{"compound": "AlCaFrF6", "space_group": "No. 74", "method": "ML-DFT-r2SCAN", "hole effective mass [m_e]": 10.5}
{"compound": "B3AsO6", "space_group": "C2/c", "method": "ML-DFT-r2SCAN", "hole effective mass [m_e]": 3.5}